{"formula": "C16H12Ba2O6", "sg": "P21/c", "case": "H vacancy", "xc": "ML-DFT-HSE06", "remark": "further charges may be stable", "transition level above valence band (+1/0) [eV]": 2.2}
{"formula": "monoclinic Cu2Al2Te3Se", "sg": "No. 5", "case": "copper-site gold (AuCu)", "xc": "ML-DFT-HSE06", "remark": "further charges may be stable", "transition level above valence band (+1/0) [eV]": 0.1}
{"formula": "triclinic C8H18N10S2", "sg": "No. 2", "case": "carbon-on-nitrogen antisite defect (CN)", "xc": "ML-r2SCAN with HSE06 band edges", "remark": "further charges may be stable", "transition level above valence band (+1/0) [eV]": 0.9}
{"formula": "Ca4NH5", "sg": "Immm", "case": "Al on Ca's site", "xc": "ML-r2SCAN with HSE06 band edges", "remark": "further charges may be stable", "transition level above valence band (+1/0) [eV]": 2.4}
{"formula": "orthorhombic Al3SbTe3", "sg": "No. 20", "case": "tellurium-site selenium (SeTe)", "xc": "ML-r2SCAN+rVV10 with HSE06 band edges", "remark": "further charges may be stable", "transition level above valence band (+1/0) [eV]": 0.0}
{"formula": "orthorhombic Ag2O(SeO3)2", "sg": "No. 32", "case": "oxygen-site carbon (CO)", "xc": "ML-DD-RSH-CAM", "remark": "further charges may be stable", "transition level above valence band (+1/0) [eV]": 1.9}
{"formula": "monoclinic Zn4Cd2Te3S3", "sg": "No. 6", "case": "sulfur-site fluorine (FS)", "xc": "ML-DFT-HSE06", "remark": "further charges may be stable", "transition level above valence band (+1/0) [eV]": 1.5}
{"formula": "orthorhombic Sc2SeS2", "sg": "No. 71", "case": "scandium-site niobium (NbSc)", "xc": "ML-r2SCAN with HSE06 band edges", "remark": "further charges may be stable", "transition level above valence band (+1/0) [eV]": 1.2}
{"formula": "trigonal Ca3SeS2", "sg": "No. 164", "case": "selenium-site fluorine (FSe)", "xc": "ML-DD-RSH-CAM", "remark": "further charges may be stable", "transition level above valence band (+1/0) [eV]": 3.6}
{"formula": "tetragonal Zr3SiO8", "sg": "No. 121", "case": "vacant zirconium site (VZr)", "xc": "ML-r2SCAN with HSE06 band edges", "remark": "further charges may be stable", "transition level above valence band (+1/0) [eV]": 1.5}
{"formula": "BiI3", "sg": "R-3", "case": "Sn on Bi's site", "xc": "ML-DFT-HSE06", "remark": "further charges may be stable", "transition level above valence band (+1/0) [eV]": 1.1}
{"formula": "CaY2Ge2O7Cl2", "sg": "P-1", "case": "Cl vacancy", "xc": "ML-r2SCAN with HSE06 band edges", "remark": "further charges may be stable", "transition level above valence band (+1/0) [eV]": 4.6}
{"formula": "triclinic Ag2ZnGeS4", "sg": "No. 2", "case": "germanium-on-zinc antisite defect (GeZn)", "xc": "ML-r2SCAN with HSE06 band edges", "remark": "further charges may be stable", "transition level above valence band (+1/0) [eV]": 1.0}
{"formula": "LiTaF6", "sg": "R-3", "case": "Li vacancy", "xc": "ML-r2SCAN with HSE06 band edges", "remark": "further charges may be stable", "transition level above valence band (+1/0) [eV]": 1.2}
{"formula": "monoclinic Ga3AlN4", "sg": "No. 6", "case": "nitrogen-site praseodymium (PrN)", "xc": "ML-r2SCAN with HSE06 band edges", "remark": "further charges may be stable; 4f levels left out", "transition level above valence band (+1/0) [eV]": 2.7}
{"formula": "BaWO4", "sg": "P4/nbm", "case": "Pt on O's site", "xc": "ML-r2SCAN with HSE06 band edges", "remark": "further charges may be stable", "transition level above valence band (+1/0) [eV]": 2.6}
{"formula": "monoclinic Mg6Se5S", "sg": "No. 12", "case": "selenium-site nitrogen (NSe)", "xc": "ML-DFT-HSE06", "remark": "further charges may be stable", "transition level above valence band (+1/0) [eV]": 0.2}
{"formula": "CuGePS", "sg": "R3m", "case": "Sn on Ge's site", "xc": "ML-r2SCAN with HSE06 band edges", "remark": "further charges may be stable", "transition level above valence band (+1/0) [eV]": 0.0}
{"formula": "orthorhombic scandium niobate", "sg": "No. 30", "case": "oxygen-site boron (BO)", "xc": "ML-r2SCAN with HSE06 band edges", "remark": "further charges may be stable", "transition level above valence band (+1/0) [eV]": 3.6}
{"formula": "triclinic hafnium titanate", "sg": "No. 2", "case": "oxygen-site carbon (CO)", "xc": "ML-r2SCAN with HSE06 band edges", "remark": "further charges may be stable", "transition level above valence band (+1/0) [eV]": 3.1}
{"formula": "triclinic SrSb2F12", "sg": "No. 2", "case": "fluorine-site oxygen (OF)", "xc": "ML-DFT-HSE06", "remark": "further charges may be stable", "transition level above valence band (+1/0) [eV]": 1.6}
{"formula": "tetragonal AgGa2AsTe2", "sg": "No. 119", "case": "tellurium-on-arsenic antisite defect (TeAs)", "xc": "ML-DFT-HSE06", "remark": "further charges may be stable", "transition level above valence band (+1/0) [eV]": 0.7}
{"formula": "rhombohedral Cs2TaNbO6", "sg": "No. 146", "case": "vacant oxygen site (VO)", "xc": "ML-r2SCAN with HSE06 band edges", "remark": "further charges may be stable", "transition level above valence band (+1/0) [eV]": 4.1}
{"formula": "orthorhombic Sm3SbO7", "sg": "No. 63", "case": "oxygen interstitial (O_{i})", "xc": "ML-DFT-HSE06", "remark": "further charges may be stable; 4f levels left out", "transition level above valence band (+1/0) [eV]": 0.7}
{"formula": "tetragonal BaGe2P2", "sg": "No. 105", "case": "phosphorus-site tellurium (TeP)", "xc": "ML-DFT-HSE06", "remark": "further charges may be stable", "transition level above valence band (+1/0) [eV]": 1.2}
{"formula": "spinel ZnSc2O4", "case": "oxygen-site fluorine (FO)", "xc": "ML-r2SCAN with HSE06 band edges", "remark": "further charges may be stable", "transition level above valence band (+1/0) [eV]": 4.8}
{"formula": "monoclinic Li4HfTiCd2O8", "sg": "No. 12", "case": "vacant oxygen site (VO)", "xc": "ML-DD-RSH-CAM", "remark": "further charges may be stable", "transition level above valence band (+1/0) [eV]": 3.9}
{"formula": "orthorhombic MgSc2O4", "sg": "No. 63", "case": "scandium-on-magnesium antisite defect (ScMg)", "xc": "ML-r2SCAN with HSE06 band edges", "remark": "further charges may be stable", "transition level above valence band (+1/0) [eV]": 4.5}
{"formula": "monoclinic gallium antimonate", "sg": "No. 14", "case": "gallium interstitial (Ga_{i})", "xc": "ML-r2SCAN with HSE06 band edges", "remark": "further charges may be stable", "transition level above valence band (+1/0) [eV]": 3.2}
{"formula": "monoclinic Cu2ZnSiSe2S2", "sg": "No. 5", "case": "silicon-site phosphorus (PSi)", "xc": "ML-DFT-HSE06", "remark": "further charges may be stable", "transition level above valence band (+1/0) [eV]": 1.3}
{"formula": "monoclinic Sr(SCP)2", "sg": "No. 15", "case": "phosphorus interstitial (P_{i})", "xc": "ML-r2SCAN with HSE06 band edges", "remark": "further charges may be stable", "transition level above valence band (+1/0) [eV]": 1.4}
{"formula": "monoclinic hafnium trisulfide", "sg": "No. 11", "case": "sulfur-site nitrogen (NS)", "xc": "ML-r2SCAN+rVV10 with HSE06 band edges", "remark": "further charges may be stable", "transition level above valence band (+1/0) [eV]": 0.3}